Calculated results with some random noise added

Vanadium (V, which isn't a vacancy) on Si's site next to a vacancy of Si in 4H-SiC [P63mc] was studied in approximate HSE06 (remark: vanadium_Si–v_Si can rearrange into a lower defect; v_Si can rearrange into a lower defect), where its binding energy (positive if they attract) (vanadium_Si(-1) + v_Si(-1) → vanadium_Si–v_Si(-2)) equals 0.19 eV.
Within approximate HSE06, the indium–sulfur complex (InHf–SO) in monoclinic HfO₂ (remark: In_Hf–S_O(+7) may not be converged; In_Hf–S_O(+5) can rearrange into a lower defect; In_Hf–S_O(+5) may not be converged; a level of In_Hf–S_O may be missing) is found to have a transition level above valence band (+7/+5) of 0.16 eV.
The carbon–sulfur complex (CB–SN) in BN [F-43m] was studied in approximate HSE06 (remark: C_B–S_N can rearrange into a lower defect), where its binding energy (positive if they attract) (C_B(+1) + S_N(+1) → C_B–S_N(+2)) equals -0.19 eV.
Within approximate HSE06, the chlorine–strontium complex (ClO–SrZr) in m-ZrO₂ is found to have a binding energy (positive if they attract) (Cl_O(0) + Sr_Zr(-2) → Cl_O–Sr_Zr(-2)) of 0.6 eV.
Within approximate HSE06, a strontium divacancy (VSr–VSr) in tetragonal SrTiO₃ (remark: sensitive to the host's soft mode; the perfect host can distort, which the reference lacks; the host may rearrange around v_Sr–v_Sr(-1); v_Sr–v_Sr(-4) may not be converged) is found to have a transition level above valence band (-1/-4) of 0.3 eV.
Within approximate HSE06, the hydrogen–hydrogen complex (Hᵢ–Hᵢ) in GaP is found to have a binding energy (positive if they attract) (between neutral defects) of 3.28 eV.
Within approximate r²SCAN, copper diffusing interstitially in AlAs (singly positive) is found to have a migration barrier (in all three dimensions) of 0.01 eV.
The tin–nickel complex (Sn_Si–Niᵢ) in Si was studied in approximate HSE06 (remark: Sn_Si–Ni_i(0) is lower with its parts further apart), where its transition level above valence band (+1/0) equals -0.17 eV.
B on Si's site next to La on Hf's site in HfSiO4 [I41/amd] was studied in approximate HSE06, where its binding energy (positive if they attract) (B_Si(0) + La_Hf(-1) → B_Si–La_Hf(-1)) equals 0.42 eV.
Within approximate HSE06, Cl migration by the interstitial mechanism in ZnTe [F-43m] (zinc-blende, charge -1) is found to have a migration barrier (in all three dimensions) of 0.86 eV.
Titanium diffusing interstitially in ordered ferroelectric HfZrO₄ (doubly positive, unpaired electrons: 2) was studied in approximate r²SCAN (remark: r2SCAN's barrier changed by +0.37 eV from the smaller supercell to the larger, so it may not be converged in the cell's size; If the spin changes on the way, to 0 unpaired electrons, the barrier in r2SCAN could be as low as 2.49 eV; If the spin changes on the way, to 0 unpaired electrons, the barrier in HSE06 could be as low as 2.69 eV), where its migration barrier (along [1 0 0]) equals 2.89 eV.
The boron–oxygen complex (B_Si–Oᵢ) in β-Si₃N₄ was studied in approximate HSE06 (remark: B_Si–O_i(+1) can rearrange into a lower defect; B_Si–O_i(0) can rearrange into a lower defect; B_Si–O_i can rearrange into a lower defect), where its transition level above valence band (+1/0) equals -0.11 eV.
Within approximate HSE06, the cadmium–vacancy complex (CdGa–VGa) in GaN (remark: Cd_Ga–v_Ga can rearrange into a lower defect) is found to have a binding energy (positive if they attract) (Cd_Ga(-1) + v_Ga(-2) → Cd_Ga–v_Ga(-3)) of -0.17 eV.
Within approximate HSE06, the aluminum–oxygen complex (Al_La–Oᵢ) in A-La₂O₃ is found to have a binding energy (positive if they attract) (between neutral defects) of 0.5 eV.
Within approximate HSE06, the gallium–hydrogen complex (Ga_Si–Hᵢ) in quartz (SiO₂) [P3₂21] is found to have a binding energy (positive if they attract) (Fermi level at the valence band's top) of 0.87 eV.
V_O-mediated S_O diffusion in bixbyite In₂O₃ (doubly positive) was studied in approximate r²SCAN, where its migration barrier (in all three dimensions) equals 2.46 eV.
Si on As's site next to interstitial H in zinc-blende GaAs [F-43m] was studied in approximate HSE06, where its binding energy (positive if they attract) (Si_As(-1) + H_i(+1) → Si_As–H_i(0)) equals 0.95 eV.
Within approximate HSE06, Ga on Al's site next to O on N's site in wurtzite AlN [P63mc] is found to have a binding energy (positive if they attract) (between neutral defects) of 0.94 eV.
Within approximate r²SCAN, V_Ti-mediated Re_Ti diffusion in rocksalt TiC (remark: The search reached its limit of time before it had tried every likely hop, so a lower path is likelier than usual; The C atoms round a vacancy of Ti can bond to each other in many ways, of which a search meets only some) is found to have a migration barrier (in all three dimensions) of 4.63 eV.
Within approximate HSE06, the nitrogen–vacancy complex (NO–VO) in rhombohedral perovskite LaAlO₃ is found to have a binding energy (positive if they attract) (N_O(-1) + v_O(0) → N_O–v_O(-1)) of -0.34 eV.
The vacancy–hydrogen complex (V_Zn–Hᵢ) in ZnO was studied in approximate HSE06, where its transition level above valence band (+1/0) equals 0.23 eV.
Within approximate HSE06, a calcium divacancy (VCa–VCa) in fluorite CaF₂ (remark: v_Ca–v_Ca(-3) may not be converged) is found to have a binding energy (positive if they attract) (v_Ca(-2) + v_Ca(-1) → v_Ca–v_Ca(-3)) of -0.6 eV.
Within approximate HSE06, the germanium–silicon complex (GeGa–SiGa) in beta-Ga₂O₃ [C2/m] (remark: at or just beyond a band edge in HSE06) is found to have a transition level above valence band (+2/0) of 4.12 eV.
The sulfur–hydrogen complex (S_P–Hᵢ) in InP was studied in approximate HSE06, where its binding energy (positive if they attract) (between neutral defects) equals 1.05 eV.